# Properties predicted by machine learning for materials that may not exist (not first-principles results)

| Formula | Symmetry | Case | Functional | Remark | Result |
|---|---|---|---|---|---|
| Dy1 Ge3 O11 Sb1 Sr2 | Pnma | - | ML-r2SCAN shifted to the HSE06 gap | - | Abbe number (ν_d) 36.4 |
| Al5 Pb1 | P321 | - | ML-r²SCAN | - | product of resistivity and mean free path 8.7 ×10⁻¹⁶ Ω m² |
| Cr2 V4 W3 | C2/m | - | ML-r²SCAN | - | reflectance at a wavelength of 650 nm 58.8 % |
| F4 Ge3 H3 O3 | R-3m | - | ML-r2SCAN+rVV10 shifted to the HSE06 gap | - | α at 589 nm (direct transitions only) 0.0 per μm |
| Be5 S2 Te3 | I-4m2 | interstitial S, at the defect's most favorable μ limit | ML-r2SCAN with HSE06 band edges | further charges may be stable | formation energy at the VBM for charge state +2 3.21 eV |
| Bi1 Cd12 Nb7 O32 | P1 | - | ML-HSE | - | estimated band gap with SOC 3.10 eV |
| Cs3Al4Zn3Fe2F27 | P63/mmc | - | ML-r2SCAN+U shifted to the HSE06 gap | - | Abbe number (ν_d) 70 |
| C15H12F3N3(1-12) surface | P-1 | from the bulk band edges | ML-HSE | - | electron affinity 2.34 eV |
| Fe12 K12 O48 Se1 Te7 | R-3 | - | ML-r2SCAN+rVV10 | - | Young modulus 119 GPa |
| Ag2 Sb1 Te1 Zn2 | Cmc2_1 | - | ML-r2SCAN+rVV10 | - | lowest plasma frequency ω_p 1.67 eV |
| BaMgSe2O7 | Ama2 | - | ML-r²SCAN | - | ρ_calc 4.38 g/cm³ |
| Se1 Te1 Zn2 | Pba2 | interstitial Te, at the defect's most favorable μ limit | ML-r2SCAN+rVV10 with HSE06 band edges | further charges may be stable | formation energy at the VBM for charge state +1 2.32 eV |
| AuTiGe2As2 | P4mm | - | ML-r²SCAN | - | average interband contribution to Im(ε) in the 800–2500 nm range 29.6 |
| As5 Ca2 Cd5 Mg2 Sb1 | P2_1/m | absolute temperature 300 K | ML-r2SCAN+rVV10 | - | phonon frequency at which cumulative κ_lat reaches 50% of the total 29.6 cm⁻¹ |
| Cd1 Mg2 O3 | Cc | absolute temperature 300 K | ML-r²SCAN | - | phononic part of the thermal conductivity 15.3 W/m·K |
| Ba2GeO4 | I4/mmm | - | ML-HSE | - | estimated minimum direct energy gap 4.37 eV |